formula; theory; remark; unrelaxed work of separation [J/m2]
crystalline AgNi on amorphous ZrO2 with 2 O/nm² between them; ML-r²SCAN; a learned potential made the glass; 1.89
OsRh/a-ZrO₂ interface; ML-r²SCAN; a learned potential made the glass; 1.96
NbW/a-Al₂O₃ interface, interfacial oxygen 7 nm⁻²; ML-r²SCAN; a learned potential made the glass; 2.18
Sc₃Pd/a-ZrO₂ interface; ML-r²SCAN; a learned potential made the glass; 4.59
PtZr/a-HfO₂ interface, interfacial oxygen 7 nm⁻²; ML-r²SCAN; a learned potential made the glass; 3.80
crystalline AlNbC2 on amorphous HfO2 with 4.5 O/nm² between them; ML-r²SCAN; a learned potential made the glass; 3.55
crystalline Ru₃ZrN₄/a-Al₂O₃ interface; ML-r²SCAN; a learned potential made the glass; 1.61
InLu/a-HfO₂ interface, interfacial oxygen 7 nm⁻²; ML-r²SCAN; a learned potential made the glass; 4.07